Task: estimate the ML-r2SCAN+rVV10 result for tetragonal SrLaMgFeO₆ [P4₂/m].
Answer: valence-band density-of-states effective mass 3.81 m0

Q: What does ML-r²SCAN give for orthorhombic ordered Sr₀.₅Ba₀.₅H₂ [Pnma]?
A: The valence-band density-of-states effective mass is 1.82 m0.